Estimated by a model fitted to DFT

Crystal; Space group; Case; Method; Remark; Result
zinc-blende GaAs; F-43m; Be in place of one Ga atom next to a Cu atom at an interstitial site; surrogate HSE06; -; neutral-state association energy 1.88 eV
bixbyite In2O3; -; Si-on-In substitution directly beside Be at a site normally held by In; surrogate HSE06; -; binding energy (positive if they attract) (Be_In(+1) + Si_In(+1) → Be_In–Si_In(+2)) 0.76 eV
zircon, ZrSiO4; -; Be atom occupying a Si site paired with Ti on the Zr site; ML-estimated HSE06; -; charge-conserving binding energy for Be_Si(0) + Ti_Zr(0) → Be_Si–Ti_Zr(0) 0.39 eV
HfZrO4; Pc; nearest-neighbour configuration of one Re atom in place of a host Zr atom and La on the Hf sublattice, an ordered alloy; ML-predicted HSE06; shallow levels aren't counted; location of ε(0/-1) above the valence band edge 3.77 eV
wurtzite BeO; -; nearest-neighbor pair of a nitrogen interstitial and a Li_Be substitution; ML-predicted HSE06; -; binding energy (positive if they attract) (Li_Be(-1) + N_i(0) → Li_Be–N_i(-1)) 0.38 eV
α-Al2O3; R-3c; interstitial Cu atom and the Mn_i defect on neighbouring sites; estimated HSE06; shallow levels aren't counted; ε(+6/+5) above the valence band maximum 0.13 eV
anatase TiO2; -; fluorine on the oxygen site paired with a Cl_i interstitial; estimated HSE06; -; binding energy of the pair in charge state 0 0.35 eV
crystalline InGaZnO4, with Ga and Zn ordered in rows; -; complex of P substituting for Zn and a F interstitial; ML-predicted HSE06; -; binding energy with the Fermi level at the valence band's top -0.06 eV
β-Si3N4; P63/m; Lu-on-Si substitution directly beside Li substituting for Si; ML-estimated HSE06; -; fixed-charge binding energy (q = 0) 1.65 eV
α-quartz GeO2; -; P replacing a Ge atom beside Be at a Ge site; ML-estimated HSE06; shallow levels aren't counted; energy of the 0/-1 transition above the valence band top 2.25 eV
zinc-blende CdTe; -; -2 state of Ge_Cd bound to a nearest-neighbour Cd vacancy; estimated HSE06; -; hopping barrier for long-range diffusion 1.53 eV
4H-SiC; P6₃mc; interstitial Ni paired with vanadium incorporated on the Si sublattice; ML-estimated HSE06; shallow levels aren't counted; transition level above valence band (0/-1) 2.03 eV
zinc-blende SiGe; F-43m; Sn on Ge's site next to a vacancy of Ge, an ordered alloy; ML-HSE06; -; reaction energy gain for Sn_Ge(0) + v_Ge(0) → Sn_Ge–v_Ge(0) 0.46 eV
diamond-cubic Ge; Fd-3m; first-neighbour pair formed by Zn substituting for Ge and the Be interstitial; estimated HSE06; -; binding energy (positive if they attract) (Fermi level at the conduction band's bottom) 0.85 eV
wurtzite AlN; P63mc; Ge on Al's site next to Ta on Al's site; ML-HSE06; -; association energy for Ge_Al(-1) + Ta_Al(-1) → Ge_Al–Ta_Al(-2) 1.17 eV
bulk 2H-WS2; -; interstitial Pd atoms [0]; ML-estimated r2SCAN; -; migration energy 0.84 eV